At the ML-r2SCAN+U level, Y3Ti5Mn3Al5O24 (R-3m) shows an electron effective mass of 4.6 m_e.
At the ML-r2SCAN+rVV10 level, a Ti3SnO8(001) slab (Pm) shows an ionization potential of 7.81 eV.
According to an ML model of the study of adsorption in HSE06+D4 (starting from r2SCAN's structures), the (010) surface of Hf3In8Ag2Te6As10 (Pmmm) has an adsorption energy of N by HSE06+D4 of 1.46 eV.
According to ML-DFT-r2SCAN, La2Sr2O5 (C2/c) has an electron effective mass of 0.98 m_e.
At the ML-DFT-r2SCAN level, a film of MgAg on F-terminated diamond(100) shows an interface energy of -3.27 J/m².
At the ML-r2SCAN with hybrid band edges level, amorphous Ge0.6Ba0.4O1.37N0.15 on GaN (remark: a learned potential made the glass; this method failed a lab check) shows an electron barrier of 1.16 eV.
According to ML-r2SCAN+rVV10, the (010) surface of Pt31AuS32 (Immm) has an ionization potential of 5.68 eV.
According to ML-r2SCAN+rVV10, Fr2Ru3 (Fmmm) has a formation energy of 0.26 eV/atom.
At the ML-r2SCAN+U and HSE06 level, Sr2YCrO5 (P-421m) shows a static dielectric constant of 17.1.
At the ML-DFT-r2SCAN level, a neutral N vacancy defect in GeHf4N5 (Immm) (at the N-rich extreme) shows a formation energy of 2.34 eV.
At the ML-DFT-HSE06 level, Y2ThGaAtN4 (C2/c) shows a formation energy of -1.34 eV/atom.
According to ML-DFT-r2SCAN, a Ta5Mo11(100) slab (P4/mmm) has a surface energy of 3.31 J/m2.
At the ML-DFT-HSE06 level, LiBe2BO4 (Pmn21) shows an estimated band gap of 9.61 eV.
At the ML-DFT-r2SCAN level, Zr2B2N (P-3m1) shows an estimated band gap of 0.00 eV.
According to ML-r2SCAN+rVV10 with HSE06 band edges, monolayer InSe on 1T-TaSe2 (remark: this method failed a lab check) has an electron barrier of 0.84 eV.
According to ML-HSE06 with spin–orbit coupling, In0.5625Al0.125Ga0.3125P/AlAs0.9375P0.0625 on InP(001) (remark: this method failed a lab check) has an electron barrier from the first layer into the second of 0.05 eV.
According to ML-DFT-r2SCAN, a dilute Zn dopant in antimony (P63/mmc) has a heat of solution from its element of 0.47 eV.
According to ML-r2SCAN+rVV10, bilayer CuC2Se2O6F6 (remark: this method failed a lab check) has a work of separation of 0.202 J/m².
At the ML-DFT-HSE06 level, a Ba3V2H2O5(001) slab (Immm) (from the bulk band edges) shows an ionization potential of 2.34 eV.
According to ML-r2SCAN+rVV10 with HSE06 band edges, Ca(001) on MgO(110) (rock salt structure) has an electron barrier of 2.05 eV.
At the ML-r2SCAN+rVV10 level, AgIn5Se8 (P-42m) shows a hole mass of 1.15 m_e.
At the ML-r2SCAN+rVV10 level, the (130) surface of PO2 (I4) shows an ionization potential of 7.53 eV.
At the ML-r2SCAN+rVV10 level, orthorhombic MgGeN2(010) on a cubic SrS(100) substrate (remark: this method failed a lab check) shows a work of separation of 0.76 J/m².
At the ML-DFT-r2SCAN level, WIr8Tl (I-4m2) shows a resistivity at 300 K of 29.5 μΩ cm.